Surrogate-model predictions for real and hypothetical materials (not simulated directly)

SrCaAs2Pd4 (P21/m); ML-r2SCAN; CIELAB lightness L* 72
BaSb5Al7 (#44); ML-r2SCAN; CIELAB lightness L* 75